ML estimates for materials that may not exist (not simulated directly).

With ML-r2SCAN+rVV10, we obtain for the Mo-terminated MoC(0001)/Ag(001) interface (remark: this method failed a lab check) a work of separation of 2.91 J m⁻².
Calculations on amorphous aluminum silicon tantalum yttrium oxide (Al0.32Si0.29Ta0.24Y0.15O1.885) with an ML model of a learned potential yield a volumetric mass density of 4.34 g cm⁻³.
With ML-r²SCAN, we obtain for a-Si21.5La10.6Mg7.1O50.5N10.3 (remark: a learned potential made the glass) an estimated band gap (tail states included) of 3.54 eV.
With ML-r2SCAN and r2SCAN+rVV10, we obtain for Mg2Ga2Se3S2 (P-3m1) an optical permittivity ε_opt of 5.83.
With an ML model of a learned potential, we obtain for a-Si23.8Ti10.7O58.3N7.2 a volumetric mass density of 2.70 g cm⁻³.
With ML-r2SCAN+rVV10, we obtain for K3Sr2CaBr9 (P2_1/m, no. 11) an electron effective mass of 0.41 m₀.
With ML-r²SCAN, we obtain for amorphous Al53Si35Sr12 oxynitride with 30% N (remark: a learned potential made the glass) a form. energy of -2.48 eV atom⁻¹.
Calculations on Pd3CuZn2 (Cmmm) with ML-r²SCAN yield a ΔH_f of -0.47 eV atom⁻¹.
With ML-r2SCAN+rVV10, we obtain for Sn3GeTe4Ir4 (Aem2, no. 39) (temperature: 300) a lattice contribution to the thermal conductivity at 300 K (directional average, single isotope per element, r2SCAN + BTE) of 8.1 W m-1 K-1.
Calculations on Ga_{La} in LaNbO4 (lanthanum niobate) (I4_1/a, no. 88) (at the allowed chemical potentials that minimize its formation energy) with ML-r2SCAN with HSE06 band edges (remark: further charges may be stable) yield a midgap formation energy of 1.95 eV.
Calculations on oxygen vacancy diffusion in SnO2 (stannic oxide) (Pbca, no. 61) (ion charge: -2, path: the easiest) with ML-r2SCAN on a learned potential's paths yield a migration energy ΔE_m of 1.03 eV.
With ML-HSE06, we obtain for C_{Al} in GaAl2P3 (Cc, no. 9) (remark: further charges may be stable) a (-/0) thermodynamic transition level above the valence band edge of 1.77 eV.